| Formula | Space group | System | Functional | Remark | Result |
|---|---|---|---|---|---|
| Sn3S5 (0001) surface | P63/mmc, No. 194 | - | ML-r2SCAN meta-GGA | - | vacuum work function 5.31 eV |
| WN2 | Fd-3m, No. 227 | point defect Ni_W | ML-r2SCAN with HSE06 band edges | further charges may be stable | acceptor level (-/0) above Ev 0.64 eV |
| a-Hf–Ba–Si–Al–O (21.3 at.% Hf, 6.5 at.% Ba, 5 at.% Si, 3.2 at.% Al and 64 at.% O) | - | - | ML-r2SCAN with HSE06's shift | a learned potential made the glass; this method failed a lab check | estimated optical gap E_opt from Tauc extrapolation 5.69 eV |
| a-Ti–B–O (27.6 at.% Ti, 6.9 at.% B and 65.5 at.% O) | - | - | ML-r2SCAN meta-GGA | a learned potential made the glass | static k value 23.7 |
| a-La–Si–Ta–O (21.1 at.% La, 12 at.% Si, 3.3 at.% Ta and 63.7 at.% O) | - | - | ML-HSE06 hybrid DFT | a learned potential made the glass | estimated Eg (with band tails) 5.44 eV |
| InNiSi2 | Cmcm | - | ML-r2SCAN meta-GGA | - | shear modulus μ 44.7 GPa |
| LaMgB5O10 | P21/c, No. 14 | - | ML-r2SCAN meta-GGA | - | high-frequency dielectric constant 3.09 |
| B-terminated AlB2(0001)–Mo(110) interface | - | - | ML-r2SCAN+rVV10 | this method failed a lab check | interfacial work of separation 5.22 J/m² |
| junction between Al0.625Ga0.375As0.0625Sb0.9375 and In0.125Ga0.875Sb grown on GaSb(001) | - | - | ML-HSE06+SOC | this method failed a lab check | valence-band offset (first layer minus the second layer) -0.35 eV |
| Sn2PtGe3 | P-3m1 | (0001) surface | ML-r2SCAN meta-GGA | - | surface formation energy 0.57 J/m² |
| SnS2 monolayer/Ti3C2Cl2 interface | - | - | ML-r2SCAN+rVV10 with HSE06 band edges | this method failed a lab check | Ec − EF at the interface 0.25 eV |
| BiNbMo4O16 | Pma2 | - | ML-r2SCAN meta-GGA | - | estimated bandgap energy 2.25 eV |
| rhombohedral Ti8C5(0001) contact to orthorhombic BeO2H2(001) | - | - | ML-r2SCAN+rVV10 with HSE06 band edges | this method failed a lab check | Ec − EF at the interface 2.02 eV |
| P213 CoSi(100) on P63cm GdInO3(10-10) | - | - | ML-r2SCAN+rVV10 with HSE06 band edges | this method failed a lab check; 4f levels left out | Ec − EF at the interface 0.53 eV |
| Tl2AgVBr6 | P-1 | - | ML-r2SCAN+U+rVV10 | - | mh 3.15 m0 |
| BeO(10−10)–Ru(0001) interface | - | - | ML-r2SCAN+rVV10 | this method failed a lab check | interfacial work of separation 0.91 J/m² |
| Y2Cu5Be2Al3 | C2/m, No. 12 | - | ML-r2SCAN, quasi-harmonic to first order | - | direction-averaged linear expansion coefficient αL(300 K) computed with the r2SCAN functional 12.3 ppm/°C |
| SnS2 monolayer/PdTe2 interface | - | - | ML-r2SCAN+rVV10 | - | work per unit area to rigidly separate the interface 0.24 J/m² |
| Ca4Hf3TiO12 | I4mm | (100) surface | ML-r2SCAN+rVV10 | - | IP 5.28 eV |
| Ag5In2Ga2 | C2/m, No. 12 | - | ML-r2SCAN meta-GGA | - | plasma energy ħω_p 6.23 eV |
| a-Mg–Al–Ti–Si–O (23.8 at.% Mg, 11.7 at.% Al, 4.8 at.% Ti, 3 at.% Si and 56.8 at.% O) | - | - | ML-HSE06 hybrid DFT | a learned potential made the glass | estimated Eg (with band tails) 4.69 eV |
| junction between InAs0.75Sb0.25 and MgS0.25Se0.75 grown on InAs0.625P0.375(001) | - | - | ML-HSE06+SOC | this method failed a lab check | valence-band offset (first layer minus the second layer) 2.11 eV |
| amorphous Al75Hf15K10 oxide | - | - | ML-r2SCAN meta-GGA | a learned potential made the glass | static k value 9.6 |
| WN2F (1 0 0) surface | Cm, No. 8 | - | ML-r2SCAN+rVV10 | - | surface formation energy 0.25 J/m² |